Machine-learning estimates, not calculations

| formula | theory | remark | interfacial work of separation [J/m^2] |
|---|---|---|---|
| Pm-3m TiTc(111) on P42/mnm MoO2(101) | ML-estimated r²SCAN+rVV10 | - | 4.08 |
| TaSe3 (001)/CuAu3 (100) stack | ML-estimated r²SCAN+rVV10 | - | 1.24 |
| Mn2Au (103)/Sn (101) stack | ML-estimated r²SCAN+rVV10 | - | 1.91 |
| AlO2H (100)/CaSe (100) stack | ML-estimated r²SCAN+rVV10 | - | 0.65 |
| La(001) on TiO2(100) (rutile structure) | ML-estimated r²SCAN+rVV10 | this method failed a lab check: a work of adhesion's change between two substrates | 1.89 |
| NbRh3 (110)/MoC (11-20) stack | ML-estimated r²SCAN+rVV10 | - | 4.7 |
| Hf2Si (001)/PtSb (10-11) stack | ML-estimated r²SCAN+rVV10 | - | 4.15 |
| CuPd (110)–FeSi-type CoSi (110) interface | ML-estimated r²SCAN+rVV10 | this method has passed no lab check, and failed one on pairs that react | 3.57 |
| P4/mmm MnPd(110) on Pm-3n Mo3Ga(110) | ML-estimated r²SCAN+rVV10 | - | 4 |
| PdAs2 (100)/PrMg (100) stack | ML-estimated r²SCAN+rVV10 | - | 2.84 |
| Zr (0001)/ZnCO3 (10-14) stack | ML-estimated r²SCAN+rVV10 | this method failed a lab check: work of separation | 1.81 |
| NbC (100)/YAg (100) stack | ML-estimated r²SCAN+rVV10 | - | 2.84 |
| PdCu3 (100)/YPtSb (110) stack | ML-estimated r²SCAN+rVV10 | this method failed a lab check: work of separation | 2.57 |
| Fm-3m YSe(100) on I-42d CuInS2(110) | ML-estimated r²SCAN+rVV10 | this method failed a lab check: work of separation | 1.24 |
| TiAlN2 (001) [rock salt (100)]/V2GaC (0001) stack | ML-estimated r²SCAN+rVV10 | - | 3.45 |
| In2Se3 (10-10)/CrSBr (001) stack | ML-estimated r²SCAN+rVV10 | - | 0.15 |
| Ta2Si (101)/Hf5Ge3 (10-11) stack | ML-estimated r²SCAN+rVV10 | - | 4.23 |
| Mo3Te4 (10-11)/ScSi (001) stack | ML-estimated r²SCAN+rVV10 | - | 1.19 |
| Ta (100)/TlBiTe2 (0001) stack | ML-estimated r²SCAN+rVV10 | this method failed a lab check: work of separation | 2.12 |
| Ca2V2O7 (001)/LaOF (100) stack | ML-estimated r²SCAN+rVV10 | - | 0.92 |
| P63/mmc Tm(10-11) on Pnma IrSi(010) | ML-estimated r²SCAN+rVV10 | - | 4.09 |
| I4/mcm Zr2Si(001) on P4/ncc Sr3SiO5(101) | ML-estimated r²SCAN+rVV10 | this method failed a lab check: work of separation | 1.78 |
| LuRh2 (111)/Cu3Au (100) stack | ML-estimated r²SCAN+rVV10 | - | 3.75 |
| VRh3 (100)/ZnSe (100) stack | ML-estimated r²SCAN+rVV10 | this method failed a lab check: work of separation | 2.33 |
| LaRu2 (110)/CsBr (110) stack | ML-estimated r²SCAN+rVV10 | this method failed a lab check: work of separation | 0.65 |
| Fm-3m Ag(110) on P6/mmm YbSi2(11-21) | ML-estimated r²SCAN+rVV10 | - | 1.74 |
| Fm-3m Al(111) on I41/amd SrCu2O2(100) | ML-estimated r²SCAN+rVV10 | this method failed a lab check: work of separation | 1.56 |
| P6/mmm MgB2(10-11) on R-3m PtCoO2(0001) | ML-estimated r²SCAN+rVV10 | - | 5.19 |
| Al (111)/FeB (110) stack | ML-estimated r²SCAN+rVV10 | - | 2.97 |
| SnSe2 (0001)/AlAs (111)A stack | ML-estimated r²SCAN+rVV10 | - | 1.05 |
| ZrIr3 (111)/Fe4N (111) stack | ML-estimated r²SCAN+rVV10 | - | 5.46 |
| Ni2Si (001)/hexagonal La (0001) stack | ML-estimated r²SCAN+rVV10 | - | 3.24 |